Surrogate-model predictions for possibly hypothetical materials.

At the ML-DFT (r2SCAN) level, GaHgCsTe₃ [P1] shows an ε_∞ (r2SCAN) of 6.76. At the ML-hybrid DFT (HSE06) level, GaCNH2S2 [I-42d] shows an ε_inf of 3.88. At the ML-r2SCANh level, In₂Cd₃Na₂K₂Te₈ [P3m1] shows an ε_inf of 6.24. According to ML-r2SCAN and r2SCAN+rVV10, Ra₃GeO [Pnma] has an ε_inf of 13.3. According to ML-DFT (r2SCAN), Zr₂PbCaO₆ [Pmc2₁] has an ε_inf of 4.97. At the ML-hybrid DFT (HSE06) level, GaMgGdO₄ [P2₁/m] shows an ε_inf of 3.43. At the ML-hybrid DFT (HSE06) level, VCa₄AsCl₂O₈ [P-1] shows an ε_inf of 3.10. According to ML-DFT (r2SCAN), Nb₃Zr₃O₃N₇ [Cm] has an ε_inf of 8.1. At the ML-hybrid DFT (HSE06) level, Th₇CeO₁₆ [P31m] shows an ε_inf of 4.54. According to ML-DFT (r2SCAN), HgSb₄S₂F₆ [C2/c] has an ε_∞ (r2SCAN) of 4.95. At the ML-DFT (r2SCAN) level, KCsCl₂ [I2₁2₁2₁] shows an ε_∞ (r2SCAN) of 2.33. At the ML-hybrid DFT (HSE06) level, SrMnCl4 [I41/amd] shows an ε_inf of 2.74.